Estimates for ideal, clean interfaces

Compound & Theory & Work of separation per unit area [J/m²] \\
\hline
Pa-3 PtAs2(110) on I-42d CuAlTe2(110) & ML-estimated r²SCAN+rVV10 & 1.3 \\
KZnF$_{3}$ (110) [Pm-3m]/CuI (110) [F-43m] & ML-estimated r²SCAN+rVV10 & 0.5 \\